Surrogate-model predictions

At the estimated r2SCAN+rVV10 level, Al(001) on top of SiC(110) (zinc blende structure) (remark: this method failed its lab check) shows a work of separation of 2.6 J/m².